Surrogate-model predictions

* zircon (ZrSiO4), Cd on the Zr site paired with Ge on the Zr site: estimated HSE Eb (positive if bound) for neutral defects 0.37 eV
* α-quartz GeO2 (space group P3121), Al on Ge's site next to Ti on Ge's site: ML-predicted HSE (remark: shallow levels aren't counted) (0/1-) level relative to the valence band maximum 1.7 eV
* tetragonal zirconium dioxide, Ca hopping between interstitial positions, doubly positive: ML-r²SCAN migration barrier 2.05 eV
* wurtzite aluminum nitride, Fe on the Al site paired with the Fe interstitial: estimated HSE Eb (positive if bound) for EF = Ev + Eg/2 0.82 eV
* m-hafnia, Ba on the Hf site paired with a vacancy on the Hf sublattice: surrogate HSE (remark: shallow levels aren't counted) (4-/6-) level relative to the valence band maximum 3.08 eV
* hexagonal gallium nitride, Ge on the Ga site paired with the K interstitial: ML-HSE Eb (positive if bound) for (Ge_Ga–K_i) (q = +2) formed from Ge_Ga (q = +1) + K_i (q = +1) -0.44 eV
* cuprite (copper(I) oxide), F on the O site paired with Si on the Cu site: surrogate HSE Eb (positive if bound) for neutral defects 1.55 eV
* 4H-silicon carbide (space group P63mc), Cl on the Si site paired with S on the Si site: ML-estimated HSE Eb (positive if bound) for p-type limit, EF = Ev -2.25 eV
* ordered Hf0.5Zr0.5O2 (space group Pc), Al on the Zr site paired with Re on the Zr site, compositionally ordered alloy: ML-HSE Eb (positive if bound) for (Al_Zr–Re_Zr) (q = -2) formed from Al_Zr (q = -1) + Re_Zr (q = -1) -0.03 eV
* zinc-blende GaAs (space group F-43m), C on As's site next to Ga on As's site: ML-estimated HSE Eb (positive if bound) for (C_As–Ga_As) (q = -2) formed from C_As (q = -1) + Ga_As (q = -1) -0.11 eV
* CuAu-type In0.5Ga0.5As, Al on the In site paired with Zn on the In site, compositionally ordered alloy: surrogate HSE Eb (positive if bound) for n-type limit, EF = Ec -0.04 eV
* monoclinic gallium(III) oxide, Ca on the Ga site paired with Mn on the Ga site: estimated HSE Eb (positive if bound) for Fermi level at the host's own trapped hole's level 0.31 eV
* zinc blende boron arsenide, Ge hopping between interstitial positions, doubly positive: ML-predicted HSE migration barrier 1.97 eV
* anatase titanium dioxide (space group I41/amd), Fe on the Ti site paired with the Co interstitial: surrogate HSE Eb (positive if bound) for (Fe_Ti–Co_i) (q = 0) formed from Fe_Ti (q = -1) + Co_i (q = +1) 0.26 eV
* θ-Al2O3 (space group C2/m), Ga on Al's site next to interstitial Mn: ML-estimated HSE Eb (positive if bound) for (Ga_Al–Mn_i) (q = +1) formed from Ga_Al (q = 0) + Mn_i (q = +1) 0.05 eV
* antiferrodistortive STO, Al on the Ti site paired with Ga on the Sr site: ML-estimated HSE Eb (positive if bound) for (Al_Ti–Ga_Sr) (q = 0) formed from Al_Ti (q = -1) + Ga_Sr (q = +1) 0.08 eV
* IGZO (space group P2/m), Ag on the Zn site paired with Fe on the Ga site, compositionally ordered alloy: surrogate HSE Eb (positive if bound) for (Ag_Zn–Fe_Ga) (q = -1) formed from Ag_Zn (q = -1) + Fe_Ga (q = 0) 0.07 eV
* h-boron nitride (space group P63/mmc), Cl on the N site paired with P on the B site: ML-predicted HSE Eb (positive if bound) for n-type limit, EF = Ec 3.46 eV
* rock salt magnesium oxide, Sc on the Mg site paired with the K interstitial: ML-HSE (remark: shallow levels aren't counted) (2+/1+) level relative to the valence band maximum 5.69 eV
* low quartz (silica), Te on the O site paired with the H interstitial: ML-HSE (remark: shallow levels aren't counted) (2+/1+) level relative to the valence band maximum 0.47 eV
* diamond-cubic germanium, substitutional C paired with the C interstitial: ML-predicted HSE (remark: shallow levels aren't counted) (0/1-) level relative to the valence band maximum 0.73 eV
* orthorhombic yttrium fluoride, S hopping between interstitial positions, doubly negative: ML-r²SCAN migration barrier 1.1 eV
* rhombohedral LaAlO3 (space group R-3c), Cu on Al's site next to Mg on Al's site: ML-predicted HSE Eb (positive if bound) for (Cu_Al–Mg_Al) (q = +1) formed from Cu_Al (q = +1) + Mg_Al (q = 0) 0.45 eV
* cassiterite (tin dioxide), N interstitial paired with the N interstitial: estimated HSE Eb (positive if bound) for EF = Ev + Eg/2 1.61 eV
* c-silicon, substitutional Te paired with the Na interstitial: ML-HSE Eb (positive if bound) for p-type limit, EF = Ev -0.74 eV
* bixbyite yttria, S hopping between interstitial positions, net charge 0: estimated r²SCAN migration barrier 1.21 eV
* zinc-blende AlAs (space group F-43m), Ti on Al's site next to a vacancy of As: ML-estimated HSE (remark: shallow levels aren't counted) (0/1-) level relative to the valence band maximum 1.49 eV
* ZnTe (space group F-43m), As migration by the interstitial mechanism, zinc-blende, charge +1: estimated r²SCAN migration barrier 0.46 eV
* β-Si3N4 (space group P63/m), Al on Si's site next to Te on N's site: surrogate HSE (remark: shallow levels aren't counted) (2+/1+) level relative to the valence band maximum 0.56 eV